Predictions of a model fitted to DFT for materials that may not exist (not simulated directly):

Al(100)–1L MoTe2 interface
functional: ML-r²SCAN+rVV10
unrelaxed work of separation: 0.41 J/m²

PtTe–1L Bi2Te3 interface
functional: ML-r²SCAN+rVV10
unrelaxed work of separation: 0.31 J/m²